These calculated values have been blurred a little, so none is exact

{"compound": "m-HfO2", "system": "Ba_Hf–Cu_i pair", "method": "approximate hybrid DFT (HSE06)", "remark": "the host may rearrange around Ba_Hf(0)", "pair binding energy for (Ba_Hf–Cu_i)^2+ from Ba_Hf^0 + Cu_i^2+ (positive = bound) [eV]": -0.11}